Rough figures, taken from calculations and perturbed at random.

Next is vacancy-assisted diffusion of substitutional zirconium on gold sites in fcc Au, where approximate DFT-r2SCAN puts the solute-vacancy binding energy (positive = attractive) at 0.10 eV.
For a system consisting of vacancy-assisted diffusion of substitutional tin on tungsten sites in bcc W, the approximate DFT-r2SCAN solute-vacancy binding energy (positive = attractive) is about 0.9 eV.
The entry for vacancy-assisted diffusion of substitutional rhenium on ruthenium sites in hcp Ru records the approximate DFT-r2SCAN solute-vacancy binding energy (positive = attractive) as 0.0 eV.
For the solute-vacancy binding energy (positive = attractive) for vacancy-assisted diffusion of substitutional zinc on gold sites in fcc Au, the approximate DFT-r2SCAN value is about 0.00 eV.
Entry for Al migration by the vacancy mechanism in Cu (Fm-3m, fcc, on Cu's site, paired with a vacancy of Cu): approximate DFT-r2SCAN solute-vacancy binding energy (positive = attractive) = about 0.0 eV.
With the approximate DFT-r2SCAN functional, the solute-vacancy binding energy (positive = attractive) for Au migration by the vacancy mechanism in Al (Fm-3m, fcc, on Al's site, paired with a vacancy of Al) works out to 0.19 eV.
The entry for vacancy-assisted diffusion of substitutional silicon on platinum sites in fcc Pt (remark: The final single points moved r2SCAN's barrier by -0.10 eV, so it depends on the k-points, or on which electronic state a run finds) records the approximate DFT-r2SCAN solute-vacancy binding energy (positive = attractive) as 0.24 eV.
Using approximate DFT-r2SCAN, we find that the solute-vacancy binding energy (positive = attractive) for vacancy-assisted diffusion of substitutional silver on titanium sites in hcp Ti is about 0.12 eV.
